Crystal; Symmetry; Case; Theory; Remark; Result
KNbO3/LaAl0.75Y0.25O3 on K0.5Na0.5NbO3(001); -; -; an ML model of a dielectric-dependent hybrid + spin-orbit coupling; this method failed a lab check; CBO (LaAl0.75Y0.25O3 − KNbO3) 3.3 eV
melt-quenched amorphous Ge0.6Se0.26As0.14; -; -; ML-hybrid DFT (HSE06); a learned potential made the glass; predicted band gap (tail states excluded) 1.5 eV
La8PdGa2; C2/m; -; ML-DFT (r2SCAN); -; bulk modulus B0 38 GPa
(-111)-oriented AgPS4 surface; No. 2; -; an ML model of the study of adsorption in HSE06 (starting from r2SCAN's structures); -; energy of oxygen adsorption with the Heyd–Scuseria–Ernzerhof (HSE06) functional 2.1 eV
Mn2ScNbO6; R3; (01-12) surface, from the bulk band edges; ML-hybrid DFT (HSE06); -; valence band maximum below the vacuum level 5.8 eV
Si(001)–Rh2Sb interface; -; -; ML-r2SCAN with HSE06 band edges; this method failed a lab check; n-type barrier height 0.6 eV
Ca2CuZn2P3; No. 194; Al on the Zn site; ML-hybrid DFT (HSE06); further charges may be stable; (0/1+) CTL above the VBM 0.8 eV
CsNbS6; No. 9; temperature: 300; ML-r2SCAN+rVV10; -; isotopically pure average lattice thermal conductivity at 300 K (r2SCAN, BTE) 0.8 W/m·K
PtTe3; P21/m; (001) surface; ML-vdW-DF-cx; -; γ_surf 0.2 J/m2
Rb4ScCe3S8; No. 166; -; ML-r2SCAN+rVV10; -; predicted bandgap energy 0.6 eV
amorphous Si84Mo16 oxynitride with 21% N; -; -; ML-r2SCAN with HSE06's shift; "a learned potential made the glass; this method failed a lab check"; predicted optical band gap (Tauc) 4.0 eV
Na3Ba3Bi2As; P-62m; -; ML-r2SCAN+rVV10; -; me* 0.19 m_e
BaMgZn4Al2; No. 166; -; ML-DFT (PBEsol); -; bulk modulus B0 52 GPa
Zn(0001) on SnO2(101) (rutile structure); -; -; ML-r2SCAN+rVV10; this method failed a lab check; interfacial cleavage energy 1.1 J/m2
melt-quenched amorphous Si0.78Al0.15Y0.07O1.89; -; -; ML-DFT (r2SCAN); a learned potential made the glass; predicted bandgap with tail states 4.9 eV
hexagonal MoS2(0001)/orthorhombic AlGaN2(010) [wurtzite (10-10)] junction; -; -; ML-r2SCAN+rVV10; this method failed a lab check; work of separation (WoS) 0.4 J/m2
YAl; I41/amd; -; ML-r2SCAN+rVV10; -; predicted bandgap energy 0.0 eV
SnSeS; No. 156; H at an interstitial site; ML-hybrid DFT (HSE06); further charges may be stable; (0/1+) CTL above the VBM 1.6 eV
CaLa2Se4; I-42d; -; an ML model of an optimally tuned hybrid with spin-orbit coupling; -; predicted bandgap energy 2.8 eV
Pa2AlFeB7C2; No. 194; -; ML-DFT (r2SCAN); without LO-TO splitting; highest Γ-point phonon frequency 1205 cm-1
Rb2Sn3O7; P-1; -; ML-DFT (r2SCAN); -; static εr 9
monolayer Sb2Te3 on Ti(10-11); -; -; ML-r2SCAN+rVV10 with HSE06 band edges; this method failed a lab check; n-type barrier height -0.1 eV
ordered ZnSe0.2S0.8; No. 119; Al on the Zn site, under the most favorable growth conditions for the defect; ML-r2SCAN with HSE06 band edges; further charges may be stable; formation energy with the Fermi level at midgap -0.2 eV
AlMo4Te4Se4; No. 216; temperature: 300; ML-DFT (r2SCAN); -; isotopically pure average lattice thermal conductivity at 300 K (r2SCAN, BTE) 5 W/m·K